Formula; Theory; Remark; Total dielectric constant (electronic + ionic)
a-Bi2O3–B2O3–SrO (67.9 mol% Bi2O3, 20.8 mol% B2O3, 11.3 mol% SrO); ML-DFT-r2SCAN; a learned potential made the glass; 22
amorphous In62Mg20Ga11Sn7 oxide; ML-DFT-r2SCAN; a learned potential made the glass; 15
amorphous Pt66Bi34 oxide; ML-DFT-r2SCAN; a learned potential made the glass; 19
amorphous silicon boron oxynitride (B/(Si+B) = 0.17, N/(N+O) = 0.5); ML-DFT-r2SCAN; a learned potential made the glass; 5.7
a-Ge0.43As0.19Se0.38; ML-DFT-r2SCAN; a learned potential made the glass; 18
amorphous lanthanum tin oxynitride (Sn/(La+Sn) = 0.42, N/(N+O) = 0.47); ML-DFT-r2SCAN; a learned potential made the glass; 25
a-Si0.19Sb0.44Te0.25Se0.12; ML-DFT-r2SCAN; a learned potential made the glass; 25
a-Hf0.64La0.18Sr0.11Ba0.07O1.73; ML-DFT-r2SCAN; a learned potential made the glass; 18